At the ML-DFT (r2SCAN) level, Nb2NiGe (P21/m, no. 11) shows a Drude plasma energy ħΩ_p of 3.50 eV.
At the ML-DFT (r2SCAN) level, Zn4CoNi2Ir (Cmmm) shows a Drude plasma energy ħΩ_p of 4.26 eV.
According to ML-DFT (r2SCAN), Pt15Co4In (P4/mmm, no. 123) has a Drude plasma energy ħΩ_p of 4.50 eV.
At the ML-DFT (r2SCAN) level, Ni49Sn16Ge8Pd7 (Pmm2, no. 25) shows a Drude plasma energy ħΩ_p of 2.76 eV.
At the ML-DFT (r2SCAN) level, WGa6Pt2 (C2/m) shows a Drude plasma energy ħΩ_p of 3.76 eV.
At the ML-DFT (r2SCAN) level, Ca2RhPd3S4 (P-4m2, no. 115) shows a Drude plasma energy ħΩ_p of 2.71 eV.
At the ML-DFT (r2SCAN) level, Sr2Pd5Ni5 (R-3m, no. 166) shows a Drude plasma energy ħΩ_p of 3.26 eV.
According to ML-r2SCAN, from the Fermi surface, MnGeAl3 (I-4m2, no. 119) has a directionally averaged Drude plasma energy of 3.21 eV.
At the ML-DFT (r2SCAN) level, Ti8ZnSn2Mo9Pd15 (P1, no. 1) shows a Drude plasma energy ħΩ_p of 2.30 eV.
At the ML-DFT (r2SCAN) level, La2Mg7Al12 (P-6, no. 174) shows a Drude plasma energy ħΩ_p of 3.51 eV.
At the ML-DFT (r2SCAN) level, Sr7Sn3Zn2 (Cmmm, no. 65) shows a Drude plasma energy ħΩ_p of 1.72 eV.
According to ML-DFT (r2SCAN), P4GaGeN2 (P-6m2) has a Drude plasma energy ħΩ_p of 3.43 eV.
According to ML-DFT (r2SCAN), Zr2V3Ni3Ir8 (P21/c) has a Drude plasma energy ħΩ_p of 2.77 eV.
At the ML-DFT (r2SCAN) level, ErMg8Ti12Cr3S32 (C2/m, no. 12) shows a Drude plasma energy ħΩ_p of 0.78 eV.
According to ML-DFT (r2SCAN), Ir4Mn3Mg (P4/mmm, no. 123) has a Drude plasma energy ħΩ_p of 3.97 eV.
At the ML-DFT (r2SCAN) level, Mn10GeIr9Pd6W (I4/mmm, no. 139) shows a Drude plasma energy ħΩ_p of 2.94 eV.
According to ML-DFT (r2SCAN), In8Se2Bi (Pm, no. 6) has a Drude plasma energy ħΩ_p of 4.01 eV.
At the ML-DFT (r2SCAN) level, Ti10Si3B17 (Imma) shows a Drude plasma energy ħΩ_p of 3.06 eV.
At the ML-DFT (r2SCAN) level, HfMgZr6Zn4Ga4 (P4/nmm) shows a Drude plasma energy ħΩ_p of 2.73 eV.
According to ML-DFT (r2SCAN), Sc3RuIn3Sn2 (P-62m, no. 189) has a Drude plasma energy ħΩ_p of 2.00 eV.
According to ML-DFT (r2SCAN), Cr2RhIr5 (Amm2, no. 38) has a Drude plasma energy ħΩ_p of 5.50 eV.
At the ML-DFT (r2SCAN) level, Ti2V5GaB2 (P4/mbm, no. 127) shows a Drude plasma energy ħΩ_p of 2.37 eV.
According to ML-DFT (r2SCAN), Sc3TaZn4Ni2 (C2/m, no. 12) has a Drude plasma energy ħΩ_p of 2.87 eV.
At the ML-DFT (r2SCAN) level, Sr2La6Ge4Pt5 (Cmmm, no. 65) shows a Drude plasma energy ħΩ_p of 2.10 eV.